## Sn2Ni2Y (P2_1/m), (10-3) face
an ML model of the study of adsorption in HSE06+D4 (starting from r2SCAN's structures) results
CO adsorption energy (HSE06+D4): -2.12 eV

## Ge13Se68Si19 glass
ML-r2SCAN+D3 results
remark: a learned potential made the glass
energy of formation: -0.30 eV atom⁻¹

## Ge2As2H10 (P1)
ML-HSE06 results
estimated bandgap: 4.24 eV

## zinc sulfide/GaAsP (P fraction 0.3125) heterojunction, strained to InP (110)
ML-HSE06 with spin–orbit coupling results
remark: this method failed a lab check
hole barrier from the first layer into the second layer: -1.15 eV

## Ti2Tl6O6S (P2_1/m), Sb replacing Ti
ML-HSE06 results
remark: further charges may be stable
E(0/+1) - E_VBM: 1.29 eV

## amorphous Hf79Lu15La6 oxide
ML-r2SCAN results
remark: a learned potential made the glass
static relative permittivity: 18.8

## amorphous B49Sr36Al15 oxide
ML-r2SCAN+rVV10 results
remark: a learned potential made the glass
Young's modulus: 55 GPa

## TiMgN2 (Pna2_1)
ML-r2SCANh results
remark: without LO-TO splitting
top zone-centre optical mode: 801 cm-1

## NaTlCrO4 (P21/m), P on Cr's site, in the growth that favours it most
ML-r2SCAN with HSE06 band edges results
remark: further charges may be stable
formation energy ΔEf with the Fermi level at the center of the bandgap: 0.87 eV

## WSi2N4 monolayer in contact with tantalum nitride (100)
ML-r2SCAN+rVV10 results
work of adhesion W_adh for rigid separation: 0.76 J/m²

## AcMgSi (P4/nmm), Si and Ac on each other's sites, charge: 0
ML-r2SCAN results
formation energy of a pair of neighbouring anti-site defects: 5.12 eV

## hexagonal ruthenium(10-10) on top of monoclinic lanthanum disilicate (011)
ML-r2SCAN+rVV10 with HSE06 band edges results
remark: this method failed a lab check
Schottky barrier height for electrons: 3.54 eV